Estimates, from a fitted model

# ML-estimated E_g [eV]; ML-estimated thermal conductivity [W/(cm K)]; ML-estimated θ_D [kelvin]; ML-estimated CTE [10⁻⁶/K]
Ag0.96Na0.04S2Tl is 1.42 0.0067 160 10
FeAs$_{2}$Te is 0.38 0.0485 280 12
Pb$_{0.1}$Cd$_{0.9}$Cl$_{2}$ is 5.09 0.0084 180 24
SeO is 3.07 0.0374 190 32
Li1.4Ag0.6O is 2.86 0.0348 380 20
Ba11Nb7As3O24 is 1.54 0.0145 330 13
CdAg2SiSe4 (P31) is 2.02 0.00413 180 6.6
Ag$_{4}$H$_{4}$SN$_{3}$Cl is 2.52 0.0070 190 21
Sm$_{4}$Ba$_{2}$SiS$_{10}$ is 2.85 0.0087 270 13
SrCaMgN2 is 2.64 0.0330 460 12
Nb2Cs3AuS12 is 1.74 0.0081 170 26
GeTl$_{2}$S$_{3}$ is 2.09 0.0056 140 20
Zn$_{0.15}$Mg$_{0.85}$Ba$_{4}$Te$_{5}$ is 2.58 0.0110 170 17
Sn$_{0.997}$Te$_{0.1}$Se$_{0.9}$ is 0.68 0.0089 200 17
ZrAg$_{2}$I$_{6}$ (Pc, monoclinic) is 2.13 0.00477 110 24
Ag$_{8}$BaGeSe$_{13}$Sn$_{3}$ is 1.00 0.00251 160 13